{"compound": "scandium sesquioxide (Sc2O3)", "space_group": "Pbcn", "system": "nitrogen atom occupying an oxygen lattice site, at the allowed chemical potentials that minimize its formation energy", "method": "ML-r²SCAN with HSE06 band edges", "remark": "further charges may be stable", "defect formation energy E^f for a mid-gap Fermi level [eV]": 1.7}
{"compound": "interface between MoRh3 and ZnTe(110)", "method": "ML-r²SCAN", "energy per unit interface area [J m-2]": 1.1}
{"compound": "Ca6Co5Si12Rh10", "space_group": "C2/m", "method": "ML-PBEsol", "shear modulus G [GPa]": 77}
{"compound": "orthorhombic GeF2(011)/rhombohedral Bi2Te3(0001) heterointerface", "method": "ML-r²SCAN+rVV10 with HSE06 band edges", "valence-band edge of GeF2 above that of Bi2Te3 [eV]": -1.7}
{"compound": "ordered Mg2.4Zn1.6Sb3", "space_group": "Im-3m", "method": "ML-r²SCAN+rVV10", "estimated band-gap energy [eV]": 0.0}
{"compound": "non-crystalline Ga-Al-O (cation ratio Ga:Al = 54:46)", "method": "ML-r²SCAN", "remark": "a learned potential made the glass", "static dielectric constant ε0": 10}
{"compound": "interface between MoN and AlN(000-1)", "method": "ML-r²SCAN with HSE06 band edges", "remark": "this method failed a lab check", "barrier height ΦBn [eV]": 2.9}
{"compound": "interface between Rh2P and c-BN(110)", "method": "ML-r²SCAN with HSE06 band edges", "remark": "this method failed a lab check", "barrier height ΦBn [eV]": 2.9}
{"compound": "CrYGe6", "space_group": "P-1", "system": "(10-1) facet", "method": "ML-r²SCAN+rVV10", "surface energy γ [J m-2]": 1.0}
{"compound": "non-crystalline SiYAlON (18 at.% Si, 15.8 at.% Y, 3.8 at.% Al, 56.9 at.% O and 5.6 at.% N)", "method": "ML-r²SCAN", "remark": "a learned potential made the glass", "estimated band gap Eg including band-tail states [eV]": 4.0}
{"compound": "Na2PtFe", "space_group": "P-3m1", "system": "(11-20) facet", "method": "ML-r²SCAN+rVV10", "surface energy γ [J m-2]": 0.6}
{"compound": "Te23H28NO3P", "space_group": "P1", "method": "ML-r²SCAN+rVV10", "me* [m₀]": 0.8}
{"compound": "FrIF6", "space_group": "R-3", "method": "ML-r²SCAN", "me* [m₀]": 4}
{"compound": "interface of β-(Al0.75In0.25)2O3 with β-Ga2O3 grown on β-AlGaO3(−201)", "method": "an ML model of a dielectric-dependent hybrid+SOC", "remark": "this method failed a lab check", "conduction-band edge of β-Ga2O3 above that of β-Al1.5In0.5O3 [eV]": -0.9}
{"compound": "manganese silicide (MnSi)", "space_group": "P213", "system": "interchange of one Si atom and one Mn atom, charge: 0", "method": "ML-r²SCAN", "swap energy ΔE_swap for two nearby atoms [eV]": 2.7}
{"compound": "MnSc2Se2S2", "space_group": "Cm", "system": "yttrium atom occupying a scandium lattice site, at the allowed chemical potentials that minimize its formation energy", "method": "ML-r²SCAN+rVV10 with HSE06 band edges", "remark": "further charges may be stable", "defect formation energy E^f for a mid-gap Fermi level [eV]": 0.2}
{"compound": "Sr3Rh2Pd", "space_group": "R-3c", "method": "ML-r²SCAN", "estimated band-gap energy [eV]": 0.0}
{"compound": "Mg9In", "space_group": "Pmmm", "system": "(110) facet", "method": "ML-r²SCAN", "surface energy γ [J m-2]": 0.7}
{"compound": "Rb2LiBS3", "space_group": "C2", "system": "(001) facet, from the bulk band edges", "method": "ML-r²SCAN+rVV10", "VBM depth below vacuum [eV]": 4.0}
{"compound": "Ca3Sr3NbO8", "space_group": "R-3m", "method": "ML-r²SCAN", "formation energy from the elements [eV per atom]": -3.0}
{"compound": "amorphous Sb11Si7Te61Se21", "method": "an ML model of a learned potential", "density [g/cm3]": 5.3}
{"compound": "Ca3P6O6N8", "space_group": "P2/m", "method": "ML-r²SCAN", "shear modulus G [GPa]": 56}
{"compound": "ordered Cs5Ba1.5Ca0.5I9", "space_group": "P-1", "method": "ML-HSE06", "estimated band-gap energy [eV]": 4.7}
{"compound": "C14H16N8O4Pt", "space_group": "P-1", "method": "ML-r²SCAN+rVV10", "formation energy from the elements [eV per atom]": -0.1}